Estimates for ideal, clean interfaces

PdSb2 (110) [Pa-3]/ZnS (110) [F-43m] by estimated r²SCAN+rVV10 (remark: this method failed a lab check: work of separation) -> work of separation 0.8 J/m²
Nb2AlC (0001) [P63/mmc]/MgAu (111) [Pm-3m] by estimated r²SCAN+rVV10 -> work of separation 3.2 J/m²
Ni3Sn4 (20-1) [C2/m]/BiOBr (001) [P4/nmm] by estimated r²SCAN+rVV10 (remark: this method failed a lab check: work of separation) -> work of separation 0.4 J/m²
Pt2Si (112) [I4/mmm]/CuInS2 (101) [I-42d] by estimated r²SCAN+rVV10 (remark: this method failed a lab check: work of separation) -> work of separation 1.3 J/m²
Nb (100) [Im-3m]/ZnSe2 (100) [Pa-3] by estimated r²SCAN+rVV10 (remark: this method failed a lab check: work of separation) -> work of separation 3.7 J/m²
FeAl6 (100) [Cmcm]/NaI (110) [Fm-3m] by estimated r²SCAN+rVV10 (remark: this method failed a lab check: work of separation) -> work of separation 0.5 J/m²
Ti3InN (111) [Pm-3m]/CrCl3 (0001) [R-3] by estimated r²SCAN+rVV10 (remark: this method failed a lab check: work of separation) -> work of separation 0.7 J/m²
Ca2Si (001) [Pnma]/RuGa2 (111) [Fddd] by estimated r²SCAN+rVV10 -> work of separation 1.8 J/m²
La (0001) [P63/mmc]/Ba3P14 (010) [P21/c] by estimated r²SCAN+rVV10 (remark: this method failed a lab check: work of separation) -> work of separation 2 J/m²
SrMg (111) [Pm-3m]/Ta2GaC (0001) [P63/mmc] by estimated r²SCAN+rVV10 -> work of separation 2.5 J/m²
Fm-3m TbTe(100) on P63mc BeO(10-10) by estimated r²SCAN+rVV10 (remark: this method failed a lab check: work of separation) -> work of separation 0.7 J/m²
Cmcm ScGe(111) on Fm-3m YB12(100) by estimated r²SCAN+rVV10 -> work of separation 2.8 J/m²
I4/mcm Ta2Ni(110) on Fm-3m Cu(110) by estimated r²SCAN+rVV10 -> work of separation 4.3 J/m²
Immm V3B4(001) on P63/mmc Ru(10-10) by estimated r²SCAN+rVV10 -> work of separation 5.6 J/m²
ZnSe2 (100) [Pa-3]/ScPdSb (100) [F-43m] by estimated r²SCAN+rVV10 -> work of separation 1.3 J/m²
YTaO4 (010) [P2/c]/HfO2 (100) [P42/nmc] by estimated r²SCAN+rVV10 -> work of separation 1.8 J/m²